Machine-learning estimates for possibly hypothetical materials.

[ML-r²SCAN+rVV10 with HSE06 band edges] Sn(110) (I41/amd) contact on AlN(10-10) (P63mc), fit 2 (remark: this method failed a lab check): electron barrier = 2.73 eV
[ML-r²SCAN+rVV10 with HSE06 band edges] MoB(001) (I41/amd) contact on Si3N4(10-10) (P63/m) (remark: this method failed a lab check): electron barrier = 3.69 eV